Estimates for ideal, clean interfaces

With ML-r²SCAN+rVV10, we obtain for TaC (100) (Fm-3m) grown on V3Si (100) (Pm-3n) a work of separation of 3 J/m².
Calculations on Rh2P (111) (Fm-3m) grown on BaZnOS (001) (Cmcm) with ML-r²SCAN+rVV10 (remark: this method failed a lab check: work of separation) yield a work of separation of 0.8 J/m².
With ML-r²SCAN+rVV10, we obtain for Pm-3m CsCl(110) on I-43m Li3NbO4(110) a work of separation of 0.6 J/m².
With ML-r²SCAN+rVV10, we obtain for NbO (100) (Pm-3m) grown on VNi3 (001) (I4/mmm) a work of separation of 4.6 J/m².